Machine-learned estimates follow: all values approximate what the named method would give, and none is a calculation or measurement. Some random noise has been added.

At the estimated HSE level, the binding energy (positive if they attract) (between neutral defects) for the Nb_Ge-Crᵢ associate in zinc-blende SiGe (ordered arrangement of the alloy atoms) is about 2.21 eV.
The estimated HSE value of the binding energy Eb (neutral pair from neutral constituents, positive = bound) for the lithium-niobium pair (Li_Si–Nb_i) in diamond cubic Si is 3.05 eV.
The short answer is that the estimated HSE interstitial binding energy (relative to the existing neutral cluster and a distant neutral interstitial, positive if bound) for the complex formed when the Ag_i defect joins a vacancy with one B on neighbouring lattice sites in diamond-cubic germanium is 4.0 eV.
The value we adopt for the estimated HSE association energy (neutral defects, energy released on pairing) of a nearest-neighbor S_{i}–Ru_{i} pair in diamond-cubic Ge is 0.9 eV.
Method: estimated HSE; property: pair binding energy (neutral defects, positive = bound); structure: a vanadium atom occupying a Si lattice site neighboring a Cr atom occupying a Ge lattice site in zinc-blende SiGe (F-43m, no. 216, alloy in an ordered configuration); value: 2.9 eV.
In this work, the pair binding energy for neutral pair from neutral constituents (energy cost of separating the pair) for a defect pair of a substitutional Cr impurity at the Si site and a substitutional vanadium impurity at the Ge site in zinc-blende Si₀.₅Ge₀.₅ (ordered alloy structure) at the estimated HSE level is 2.68 eV.
For the binding energy (positive if they attract) (between neutral defects) of the oxygen-hydrogen pair (O_Ge–H_i) in zincblende SiGe (compositionally ordered alloy), estimated HSE yields about 2.6 eV.
The estimated HSE functional places the pair binding energy (neutral pair from neutral constituents, energy cost of separating the pair) for the As_Si–Cd_Ge pair in zinc-blende Si₀.₅Ge₀.₅ (an ordered alloy) at about 1.9 eV.
Entry for Pd on Ge's site next to vanadium on Ge's site in zinc-blende SiGe (F-43m, an ordered alloy): estimated HSE complex binding energy for neutral pair from neutral constituents (isolated defects minus complex) = about 0.71 eV.
The short answer is that the estimated HSE binding energy of the complex (isolated defects minus complex) for neutral pair from neutral constituents for Sc on Si's site next to Sn on Ge's site in zinc-blende SiGe (F-43m, an ordered alloy) is 0.31 eV.
Method: estimated HSE; property: interstitial-to-cluster binding energy; structure: the Cr interstitial added to a vacancy with one Sn on neighbouring lattice sites in diamond-cubic Ge (Fd-3m) (remark: all defects neutral); value: 3.1 eV.
The estimated HSE value of the capture energy (drop in energy on adding one neutral interstitial to the neutral cluster) for diamond-cubic Ge (Fd-3m) containing the N_i defect attached to a vacant site bordered by three Be in substitutional positions is 4.53 eV.
For the binding energy (positive if they attract) (between neutral defects) for Zr on Ge's site next to interstitial H in diamond-cubic Ge (Fd-3m), the estimated HSE value is 1.4 eV.
Applied to Mg on Ge's site next to interstitial O in diamond-cubic Ge (Fd-3m), estimated HSE gives the E_b for neutral pair from neutral constituents (> 0 is attractive) as 1.14 eV.
